# A fitted model's guesses for known or invented materials (not calculations)

Compound, Theory, Remark, Interface separation energy [J/m2]
4H SiC(11-20)/palmierite-type Ba3V2O8(0001) stack, ML-r2SCAN+rVV10, this method failed a lab check, 1.09
rhombohedral RbLaSe2(10-11)/cubic ZnSe(110) stack, ML-r2SCAN+rVV10, this method failed a lab check, 0.35
P63/m Si3N4(0001) on Fd-3m TiW(111) [bcc (111)], ML-r2SCAN+rVV10, this method failed a lab check, 4.74
body-centered cubic Ra(111)/γ-Li3PO4(100) stack, ML-r2SCAN+rVV10, this method failed a lab check, 0.43
cubic Ir3Ge7(110)/orthorhombic K2SO4(100) stack, ML-r2SCAN+rVV10, this method failed a lab check, 0.46
"I4/mmm NbGa3(001) on I-42d ZnSnAs2(110), fit 4", ML-r2SCAN+rVV10, this method failed a lab check, 1.57
hexagonal MoN(11-20)/monoclinic SrNb2O6(010) stack, ML-r2SCAN+rVV10, this method failed a lab check, 1.91
cubic TmAu(100)/hexagonal ZnO(0001)A stack, ML-r2SCAN+rVV10, this method failed a lab check, 3.97
Pm-3m MgAg(100) on P63/mmc MnSb(10-11), ML-r2SCAN+rVV10, this method failed a lab check, 1.81
R-3m PtCoO2(0001) on Fd-3m MgCu2(111), ML-r2SCAN+rVV10, this method failed a lab check, 5.77
P-6m2 MoP(10-10) on R32 Ni3Se2(01-12), ML-r2SCAN+rVV10, this method failed a lab check, 1.57
P63/mmc La(0001) on C2/m In2Si2O7(110), ML-r2SCAN+rVV10, this method failed a lab check, 2.72
"orthorhombic Pd3B(001)/tetragonal YSi2(103) stack, lattice match 2", ML-r2SCAN+rVV10, this method failed a lab check, 3.05
Pnnm OsP2(101) on I-42d CaGeN2(001), ML-r2SCAN+rVV10, this method failed a lab check, 2.73
trigonal Y2O3(0001)/cubic CsPbF3(100) stack, ML-r2SCAN+rVV10, this method failed a lab check, 0.66
hexagonal MoS2(0001)/cubic CaSe(100) stack, ML-r2SCAN+rVV10, this method failed a lab check, 0.34
tetragonal CuGaS2(101)/t-ZrO2(101) stack, ML-r2SCAN+rVV10, this method failed a lab check, 0.82
tetragonal MoSi2(001)/cubic V3Si(100) stack, ML-r2SCAN+rVV10, this method failed a lab check, 4.49
cubic LaP(100)/β-ThCl4(001) stack, ML-r2SCAN+rVV10, this method failed a lab check, 0.55
Pm-3m ScAl3(110) on Ia-3 Y2O3(110), ML-r2SCAN+rVV10, this method failed a lab check, 1.68
"P63/mmc Al5C3N(0001) on P63/mmc Be(10-10), fit 2", ML-r2SCAN+rVV10, this method failed a lab check, 1.39
Fm-3m CsH(100) on F-43m CdS(111)A, ML-r2SCAN+rVV10, this method failed a lab check, 0.92
rhombohedral Sr2NBr(0001)/TiO2(101) (P42/mnm) stack, ML-r2SCAN+rVV10, this method failed a lab check, 0.43
B1 ThSe(100)/polar orthorhombic ZrO2(100) stack, ML-r2SCAN+rVV10, this method failed a lab check, 1.54
trigonal Ta2C(0001)/cubic NaBr(100) stack, ML-r2SCAN+rVV10, this method failed a lab check, 0.60
hexagonal Ti3Se4(10-10)/triclinic Bi4O7(010) stack, ML-r2SCAN+rVV10, this method failed a lab check, 2.48
Fm-3m ScS(100) on Pm-3m MgPd(100), ML-r2SCAN+rVV10, this method failed a lab check, 1.96
cubic YP(100)/cubic Si(110) stack, ML-r2SCAN+rVV10, this method failed a lab check, 1.30
P63/mmc K3P(0001) on P-4m2 AlInAs2(100) [zincblende (110)], ML-r2SCAN+rVV10, this method failed a lab check, 0.50
Pm-3m LiTl(110) on I-42m Zr3GeO8(101), ML-r2SCAN+rVV10, this method failed a lab check, 1.57
hexagonal WSe2(0001)/hexagonal ZnO(10-10) stack, ML-r2SCAN+rVV10, this method failed a lab check, 0.48
tetragonal Mo3B2(100)/tetragonal SnO2(100) stack, ML-r2SCAN+rVV10, this method failed a lab check, 3.28